Surrogate-model predictions

| compound | case | functional | result |
|---|---|---|---|
| monoclinic HfO2 | nearest-neighbor pair of a Sr_Hf substitution and Al in place of one Hf atom | ML-predicted HSE06 | neutral-state association energy 1.73 eV |
| monoclinic ZrO2 | Hf at a site normally held by Zr next to the As_Zr substitutional defect | ML-predicted HSE06 | neutral complex dissociation energy 0.01 eV |